ML estimates for known or invented materials (not simulated directly):

ML-r²SCAN+rVV10 run on glassy tin-selenium-sulfur (15 at.% Sn, 64 at.% Se and 21 at.% S) (remark: a learned potential made the glass) finished: formation energy per atom (E_form) = -0.1 eV/atom
ML-r²SCAN run on Zn7BeTeSe7 (R3m), Be–Zn antisite pair, charge: 0 finished: formation energy of a close antisite pair = -0.2 eV